Approximate values: calculated results with some random noise added.

Turning to antimony replacing silicon at site 1 (surrounded by 1 Ge and 3 Si) in atomic layer 4 of sample 4 of an amorphous Ti0.33(Si,Ge)0.67 contact on Si0.5Ge0.5, the approximate r2SCAN (VASP, relaxed) n-SBH change amounts to -0.55 eV.
Within approximate HSE06+SOC, the n-SBH change for sample 11 of the contact of amorphous Ti0.50Si0.50 on silicon with Si replaced by Ga at plane 4, site 1 (4 Si neighbours) comes to about 0.5 eV.
With the approximate HSE06+SOC functional, the n-SBH change for S-doped a-Ti0.50Si0.50/Si contact sample 14 (dopant on Si site 2, layer 2, coordination: 2 Ti + 3 Si) works out to 0.36 eV.
In the case of In for Si in plane 1 (site 1, with 3 Ti and 3 Si as neighbours) at a contact of amorphous Ti0.50Si0.50 on Si, sample 11, the n-SBH change from approximate r2SCAN (Ansatz, unrelaxed, k points: 4, spin orbit: False) is about 0.0 eV.
With the approximate HSE06+SOC functional, the n-SBH change for sample 3 of the contact of amorphous Ni0.50Si0.50 on silicon with Si replaced by B at plane 2, site 1 (4 Si neighbours) works out to about 0.5 eV.
The approximate r2SCAN (VASP, relaxed, k points: 4) result for the n-SBH change of P in a void on the film side of the a-Ti0.50(Si,Ge)0.50/Si0.5Ge0.5 interface (sample 14, site 1, coordinated by 1 Ti, 2 Ge and 4 Si) is -0.2 eV.
Density functional theory with approximate HSE06+SOC puts the n-SBH change for sample 14 of the contact of amorphous Ti0.50Si0.50 on silicon with Si replaced by As at plane 5, site 1 (4 Si neighbours) at -0.8 eV.
For Al for Ge in the film (site 17, with 5 Ti, 1 Ge and 3 Si as neighbours) at a contact of amorphous Ti0.50(Si,Ge)0.50 on Si0.5Ge0.5, wide sample 3, the n-SBH change at the approximate HSE06+SOC level of theory is about 0.01 eV.
Checked the approximate HSE06+SOC n-SBH change for Se for Si in the film (site 5, with 6 Ti and 2 Si as neighbours) at a contact of amorphous Ti0.50Si0.50 on Si, wide sample 4 and got about -0.19 eV.
If approximate r2SCAN (Ansatz, unrelaxed, k points: 2, spin orbit: False) is used for an atom of antimony inserted among 4 Ti and 5 Si neighbours in a void of the amorphous Ti0.50Si0.50 contact film on Si (sample no. 23, site no. 1), the resulting n-SBH change is -0.08 eV.
Here the n-SBH change for Sb for Si in plane 2 (site 4, with 4 Si as neighbours) at a contact of amorphous Mo0.33Si0.67 on Si, sample 2 is given by approximate r2SCAN (Ansatz, on VASP's structure, spin orbit: False) as -0.20 eV.
